Estimated by a model fitted to DFT

monoclinic HfO$_2$, diffusion of interstitial Cr, charge state +1
functional: surrogate HSE06
migration barrier: 2.93 eV